Machine-learning estimates for known or invented materials.

NbRhZnZr [F-43m] / ML-r²SCAN / magnetization M: 0.094 Bohr magnetons per atom
Ga8Ni3Tb3 [Cmcm] / ML-r²SCAN (remark: 4f moments left out) / magnetization M: 0.000 Bohr magnetons per atom
LiSrBO3 [P-1] / ML-PBE0 / magnetization M: 0.000 Bohr magnetons per atom
Ir3OsY2 [R-3m] / ML-r²SCAN / magnetization M: 0.000 Bohr magnetons per atom
YTaNbOs3 [P4/mmm] / ML-r²SCAN / magnetization M: 0.000 Bohr magnetons per atom
SnGe4Te5 [P212121] / ML-r²SCAN+rVV10 / magnetization M: 0.000 Bohr magnetons per atom
TeSe4I [C2/m] / ML-r²SCAN / magnetization M: 0.000 Bohr magnetons per atom
AlGaAg2Te2S2 [Cc] / ML-r²SCAN+rVV10 / magnetization M: 0.000 Bohr magnetons per atom
VTe6PdAu [Immm] / ML-r²SCAN+rVV10 / magnetization M: 0.000 Bohr magnetons per atom
Na2ZnGeO4 [Pna21] / ML-r²SCAN / magnetization M: 0.000 Bohr magnetons per atom
Nb3O6Sb [R-3] / ML-r²SCAN / magnetization M: 0.000 Bohr magnetons per atom
YBi3O6 [I-42m] / ML-r²SCAN+rVV10 / magnetization M: 0.000 Bohr magnetons per atom